Estimates, from a fitted model

# ML-estimated bandgap [eV]; ML-estimated formation energy [eV/atom]; ML-estimated hardness [HV]
As1 Co3 I1 O4 (P63mc, #186): 2.76 -1.17 457
Gd2Te0.8Ir0.2O2: 1.98 -3.12 581
Fe0.08Zn0.92P3: 1.20 -0.26 687
Zr0.69Ta1.31N3.03O0.12: 1.72 -1.40 1700
Cs1 Cu1 Gd2 O4: 3.19 -2.78 515
O5 Rb2 Si2: 6.78 -2.87 411
Zn0.96Cd0.04Se: 2.60 -0.85 136
Li5Bi3Te4O14Br2: 3.34 -1.53 239
Cd1 Co2 O5 Pd2: 0.75 -1.06 642
Cu1 Ir4 Nb2 O20 Sr6: 0.86 -2.27 840
Ag5 As2 Rb1 S8: 1.99 -0.30 145
HfS1.4Se0.6: 1.65 -1.70 258
Bi1 Ho1 O8 V2: 2.64 -2.55 537
RbBi0.95Sc0.05Se2: 0.88 -0.81 93
Ga0.7Mn0.3N: 2.25 -0.60 1389
Ba1 Ho1 Rb1 Te3 (Cmcm, #63): 2.20 -1.69 124
CuGaS0.7Te1.3: 1.57 -0.48 338
Nd1 O8 Sm1 V2: 3.51 -3.15 590
As1 K1 S4 Sr1: 2.86 -1.17 130
SrHf0.4Ti0.6O3: 3.37 -3.55 1039
C2.55B0.45H7O3: 6.35 -0.69 143
Br5 N3 P2: 3.37 -0.16 81
K6 Sn2 Te7 (P21/c, #14): 1.54 -0.90 79
Cu2Sn0.38Ge0.62S3: 1.40 -0.40 326
Cd4 Hg1 S5 (F-43m, #216): 1.77 -0.66 114
Cu3PS2.8Zn1.2: 1.99 -0.46 361
Eu3 Gd4 Se9: 1.66 -2.17 222
K0.94Rb0.06B5PbO9: 3.12 -2.45 572
Br3 Fe1 Lu1: 2.59 -1.50 160
Cs0.7Rb0.3LuS2: 3.81 -2.09 232
Ba1 Co2 O4 (I41/a, #88): 1.23 -1.87 618
Cu2 Mg1 Sn1 Te4: 0.93 -0.39 201